Task: estimate the ML-RPBE result for a rhombohedral Y2AsSe(10-14) slab [R-3m, no. 166].
Answer: RPBE ΔE_ads(*H) 0.43 eV

Q: What does an ML model of the study of adsorption in HSE06+D4 (starting from r2SCAN+rVV10's structures) give for a tetragonal Mo15Te19(102) slab [I4/mmm, no. 139]?
A: The ΔE_ads(CO) at the HSE06-D4 level is -1.27 eV.

Q: What does an ML model of the study of adsorption in HSE06 (starting from r2SCAN's structures) give for a monoclinic Co3Fr2Ge2(100) slab [P2_1/c, no. 14]?
A: The HSE06 adsorption energy of CO is -0.94 eV.

Q: What does ML-RPBE give for a hexagonal Bi2RuY6(10-11) slab [P-62m, no. 189]?
A: The ΔE_ads(CO) at the RPBE level is -2.39 eV.

Task: estimate the ML-RPBE result for a cubic PbPd3Sn6In3(111) slab [F-43m, no. 216].
Answer: ΔE_ads(CO) at the RPBE level -0.22 eV

Q: What does ML-RPBE give for the (11-20) surface of LaAg4Cu [P-62m]?
A: The RPBE ΔE_ads(*C) is 2.98 eV.

Q: What does ML-DFT-r2SCAN give for the (113) surface of Ti7Rh10In3 [C2/m]?
A: The oxygen adsorption energy calculated with the r²SCAN functional is -2.04 eV.

Task: estimate the ML-DFT-r2SCAN result for a tetragonal YCu4Te4(112) slab [I-42m, no. 121].
Answer: r2SCAN-calculated adsorption energy E_ads for OH -0.43 eV

Task: estimate the ML model of the study of adsorption in HSE06+D4 (starting from r2SCAN+rVV10's structures) result for the (0001) surface of KAg [R-3m].
Answer: HSE06+D4 adsorption energy of oxygen 0.03 eV

Q: What does an ML model of the study of adsorption in HSE06 (starting from r2SCAN's structures) give for a tetragonal Sn3Cr(112) slab [I4/mmm, no. 139]?
A: The HSE06 adsorption energy of NH3 is -0.72 eV.

Task: estimate the ML model of the study of adsorption in HSE06+D4 (starting from r2SCAN's structures) result for a monoclinic PdNiBi2O6(011) slab [P2_1/c, no. 14].
Answer: HSE06+D4 adsorption energy of hydrogen -1.56 eV

Task: estimate the ML-BEEF-vdW, on RPBE's structures result for a monoclinic Cu6Au3B2Pd4(13-2) slab [C2/m, no. 12].
Answer: adsorption energy ΔE_O calculated with the BEEF-vdW functional -0.42 eV

Q: What does ML-DFT-r2SCAN give for the (110) surface of RuCo5Ga4 [P4/mmm]?
A: The r2SCAN-calculated adsorption energy E_ads for CH3 is 0.44 eV.

Q: What does ML-RPBE give for a tetragonal BeIr2Mg2(201) slab [P4/mbm, no. 127]?
A: The RPBE ΔE_ads(*C) is 1.77 eV.

Q: What does ML-RPBE give for a rhombohedral Hf2CaN2(01-12) slab [R-3m, no. 166]?
A: The RPBE ΔE_ads(*O) is -3.03 eV.

Task: estimate the ML model of the study of adsorption in HSE06+D4 (starting from r2SCAN's structures) result for a hexagonal Ga3Ta2C4(0001) slab [P6_3/mmc, no. 194].
Answer: HSE06+D4 adsorption energy of carbon 3.55 eV